Estimated by a model fitted to DFT

| Crystal | Theory | Remark | Ideal work of separation (W_sep) [J m⁻²] |
|---|---|---|---|
| P63/mcm Hf5Ge3(10-10) on P63/mmc LiO(10-10) | estimated r2SCAN+rVV10 | this method failed a lab check: work of separation | 5.64 |